The following values are all machine-learning estimates of the named functional's results, rather than calculations or measurements. Some random noise has been added.

The table lists the ML-estimated HSE06 binding energy (positive if they attract) (between neutral defects) for Cl on Sb's site next to N on Sb's site in zinc-blende GaSb (F-43m) as 0.8 eV.
Evaluating the binding energy (positive if they attract) (between neutral defects) for a Cl–H defect pair (Cl_C–H_C) in 3C-SiC (F-43m) with ML-estimated HSE06 gives 3.0 eV.
For the first-neighbour pair formed by P occupying one Mo site and the Cu adatom in 1L-MoTe₂, we find the ML-estimated HSE06 binding energy (cost of moving the two defects far apart, all species neutral) to be 2.5 eV.
With the ML-estimated r²SCAN+rVV10 functional, the interfacial work of separation for the Co(0001)/ZrO₂(101) (tetragonal zirconia structure) interface with 11.0 atoms of H per square nanometre (remark: this method failed a lab check: a work of adhesion's change between two substrates) works out to 0.5 J/m^2.
In the ML-estimated r²SCAN description of an extra Cu atom between lattice sites sitting between the Eu (bcc) film and the Si(100) surface (remark: an idealized interface), the interface segregation energy is about -3.48 eV.
In the ML-estimated r²SCAN description of Al at a site normally held by Si at the buried interface of La (fcc)-covered Si(111) (remark: an idealized interface), the best-site segregation energy is -0.8 eV.
Entry for an Al–Na defect pair (Al_i–Na_Ge) in zinc blende GeSi (an ordered alloy): ML-estimated HSE06 pair binding energy (neutral defects, positive if bound) = 4.6 eV.
When Ni on Ge's site next to interstitial Mn in zinc-blende SiGe (F-43m, an ordered alloy) is treated with ML-estimated HSE06, the Eb for neutral pair from neutral constituents (energy cost of separating the pair) is about 1.8 eV.
